Provenance: each value below was estimated by a machine-learned model emulating the named method, and none was calculated or measured. Some random noise has been added.

Our ML-estimated HSE06 estimate of the neutral-pair binding energy for interstitial B as a nearest neighbour of Ba substituting for Ge in germanium is about 2.8 eV.
The total binding energy obtained with ML-estimated HSE06 for a vacancy decorated with three P on adjacent substitutional sites in silicon (remark: all defects neutral) is about 4.67 eV.
Question: For one S atom in an interstitial position immediately neighbouring an interstitial Co atom in SiGe, what is the pair binding energy (neutral charge states, negative if unbound) in ML-estimated HSE06? Answer: 1.4 eV.
In the ML-estimated HSE06 description of Bi substituting for Ge and a single F interstitial side by side in germanium, the neutral-pair binding energy is 1.4 eV.
The table lists the ML-estimated HSE06 neutral-interstitial binding energy for an interstitial Co atom held at the As4V complex in Ge as 2.3 eV.
The value we adopt for the ML-estimated HSE06 defect-defect binding energy of Si (Fd-3m) containing F on a host lattice site and interstitial Cu as nearest neighbours (remark: all defects neutral) is 2.7 eV.
We consider the vacancy-centred AsSbV cluster in germanium, for which the ML-estimated HSE06 vacancy-dopant cluster binding energy (amount by which the neutral cluster lies below all its isolated neutral parts) is about 3.1 eV.
For silicon with Cu on a host lattice site sitting right next to O at an interstitial site, the neutral-pair binding energy (positive when the pair is more stable than its separate neutral parts) expected from ML-estimated HSE06 is about 0.9 eV.
In ML-estimated HSE06, the pair binding energy associated with F on the Si sublattice and a single Li atom replacing Ge side by side in SiGe, ordered as zinc blende (the real alloy is random) (remark: all defects neutral) is 3.39 eV.
In the case of the defect in Si (Fd-3m) made by adding a single Cl interstitial to a vacancy with one Te on neighbouring lattice sites, the attachment energy (one extra neutral interstitial joining a neutral cluster, positive if bound) from ML-estimated HSE06 is about 3.6 eV.
Applied to Si (Fd-3m) containing an interstitial Cr atom attached to a complex of one vacancy and one Mg on adjoining lattice sites, ML-estimated HSE06 gives the interstitial binding energy (relative to the existing neutral cluster and a distant neutral interstitial, positive if bound) as about 2.7 eV.
Entry for a single Zn interstitial with Te at a site normally held by Si as its nearest neighbour in Si (Fd-3m): ML-estimated HSE06 neutral complex binding energy = about 0.2 eV.
Modelling an interstitial Fe atom with one Ni atom in place of a host Ge atom as its nearest neighbour in Ge (Fd-3m) with ML-estimated HSE06, one finds that the pair binding strength (energy by which the neutral pair lies below its separate neutral constituents) is about 2.12 eV.
For a pair of adjacent defects in Si (Fd-3m) comprising substitutional Mg on the Si site and Co at a site normally held by Si, the complex binding energy (sum of the two neutral formation energies minus that of the neutral pair) at the ML-estimated HSE06 level of theory is 0.9 eV.
Evaluating the binding energy (separated minus paired, all defects neutral) for Ag at an interstitial site taken up by a vacancy on the Si sublattice in SiGe, ordered as zinc blende (the real alloy is random) with ML-estimated HSE06 gives 3.1 eV.
The short answer is that the ML-estimated HSE06 binding energy for the Nb interstitial next to Mo occupying one Si site in silicon (remark: all defects neutral) is 2.68 eV.
Method: ML-estimated HSE06; property: neutral-pair binding energy; structure: one O atom in place of a host Ge atom in the first coordination shell of the Sr_Ge substitutional defect in germanium; value: 3.0 eV.
